Learned estimates of DFT results for known or invented materials (not first-principles results)

When Ga on Ge's site in Ge (P63/mmc) is calculated with ML-DD-RSH-CAM (remark: further charges may be stable), the transition level above valence band (0/-1) is 0.01 eV.

When N vacancy in MgSnN2 (P41212) is calculated with ML-HSE06 hybrid DFT (remark: further charges may be stable), the transition level above valence band (0/-1) is 2.45 eV.

When interstitial La in LaNdW3O12 (P212121) is calculated with ML-r2SCAN with HSE06 band edges (remark: further charges may be stable; 4f levels left out), the transition level above valence band (0/-1) is 5.20 eV.

When N(O) in ZnPb2O5 (Cmcm, no. 63) is calculated with ML-r2SCAN with HSE06 band edges (remark: further charges may be stable), the transition level above valence band (0/-1) is 0.95 eV.

When Li on Zn's site in PbZn4SiTeO10 (R3m) is calculated with ML-r2SCAN with HSE06 band edges (remark: further charges may be stable), the transition level above valence band (0/-1) is 0.92 eV.

When Pm on Y's site in YCoO3 (Pnma) is calculated with ML-r2SCAN with HSE06 band edges (remark: further charges may be stable; 4f levels left out), the transition level above valence band (0/-1) is 3.22 eV.

When Hg(N) in (NH4)4HgBr6 (P4/mnc, no. 128) is calculated with ML-DD-RSH-CAM (remark: further charges may be stable), the transition level above valence band (0/-1) is 3.04 eV.

When Cl(O) in cubic perovskite strontium metasilicate is calculated with ML-r2SCAN with HSE06 band edges (remark: further charges may be stable), the transition level above valence band (0/-1) is 4.93 eV.

We ran ML-DD-RSH-CAM on F(S) in AgCuIn2S4 (I-4, no. 82) (remark: further charges may be stable) and found that its transition level above valence band (0/-1) is 1.82 eV.

We ran ML-DD-RSH-CAM on V(As) in ZnSiAsP (Cc, no. 9) (remark: further charges may be stable) and found that its transition level above valence band (0/-1) is 0.96 eV.

When Ag(Ba) in Ba4AgAuO6 (Cmcm, no. 63) is calculated with ML-HSE06 hybrid DFT (remark: further charges may be stable), the transition level above valence band (0/-1) is 0.29 eV.

When Sb on Se's site in CSe2 (R3m) is calculated with ML-r2SCAN+rVV10 with HSE06 band edges (remark: further charges may be stable), the transition level above valence band (0/-1) is 1.11 eV.

We ran ML-HSE06 hybrid DFT on Mg(In) in Cu2In2SeS3 (C2, no. 5) (remark: further charges may be stable) and found that its transition level above valence band (0/-1) is 0.05 eV.

We ran ML-DD-RSH-CAM on C(O) in CaGa2O(BO3)2 (R32, no. 155) (remark: further charges may be stable) and found that its transition level above valence band (0/-1) is 6.26 eV.

When Rb on Np's site in RbSr2NpO6 (P21/c) is calculated with ML-r2SCAN with HSE06 band edges (remark: further charges may be stable), the transition level above valence band (0/-1) is 1.33 eV.

When Dy on Zn's site in MgZnAsF (P4/nmm) is calculated with ML-r2SCAN with HSE06 band edges (remark: further charges may be stable; 4f levels left out), the transition level above valence band (0/-1) is 1.43 eV.

When Zr(Ti) in InZr2TiN5 (P213, no. 198) is calculated with ML-r2SCAN with HSE06 band edges (remark: further charges may be stable), the transition level above valence band (0/-1) is 2.26 eV.

We ran ML-r2SCAN with HSE06 band edges on V(H) in C28H32N6 (P-1, no. 2) (remark: further charges may be stable) and found that its transition level above valence band (0/-1) is 2.55 eV.

When Cu vacancy in Cu2MoSnSe4 (I-4) is calculated with ML-DD-RSH-CAM (remark: further charges may be stable), the transition level above valence band (0/-1) is 0.04 eV.

When Mg on Ti's site in MgMnTi2O6 (R3) is calculated with ML-r2SCAN with HSE06 band edges (remark: further charges may be stable), the transition level above valence band (0/-1) is 0.65 eV.

We ran ML-HSE06 hybrid DFT on Zr(Sc) in Sc2Ti2S7 (Fd-3m, no. 227) (remark: further charges may be stable) and found that its transition level above valence band (0/-1) is 1.12 eV.

When Ag on Zr's site in ZrO2 (P21/c) is calculated with ML-PBE0 (remark: further charges may be stable), the transition level above valence band (0/-1) is 1.45 eV.

We ran ML-r2SCAN with HSE06 band edges on V(P) in Ag3Te2Si3P6 (I-43m, no. 217) (remark: further charges may be stable) and found that its transition level above valence band (0/-1) is 0.14 eV.

We ran ML-r2SCAN+rVV10 with HSE06 band edges on Ge(Sb) in Ca2AuSb (Fm-3m, no. 225) (remark: further charges may be stable) and found that its transition level above valence band (0/-1) is 0.00 eV.

When H(i) in NiMoS4·H2S (P-1, no. 2) is calculated with ML-HSE06 hybrid DFT (remark: further charges may be stable), the transition level above valence band (0/-1) is 1.56 eV.

When H vacancy in Na2Zn(H2P2O7)2·2H2O (P-1) is calculated with ML-HSE06 hybrid DFT (remark: further charges may be stable), the transition level above valence band (0/-1) is 1.57 eV.

When H vacancy in C18H13N3 (P-1) is calculated with ML-r2SCAN+rVV10 with HSE06 band edges (remark: further charges may be stable), the transition level above valence band (0/-1) is 2.47 eV.

We ran ML-r2SCAN with HSE06 band edges on N(i) in chalcopyrite GaAlN2 (remark: further charges may be stable) and found that its transition level above valence band (0/-1) is 2.90 eV.

When Fe(Hf) in Hf2O2(SeO3) (Aem2, no. 39) is calculated with ML-r2SCAN+rVV10 with HSE06 band edges (remark: further charges may be stable), the transition level above valence band (0/-1) is 0.67 eV.

We ran ML-HSE06 hybrid DFT on Mg(In) in Rb3InP2 (P-1, no. 2) (remark: further charges may be stable) and found that its transition level above valence band (0/-1) is 0.53 eV.

We ran ML-DD-RSH-CAM on H on S's site in AuPS4 (P-1) (remark: further charges may be stable) and found that its transition level above valence band (0/-1) is 1.67 eV.

When V(Ge) in PdGeO4 (C2/m, no. 12) is calculated with ML-HSE06 hybrid DFT (remark: further charges may be stable), the transition level above valence band (0/-1) is 1.96 eV.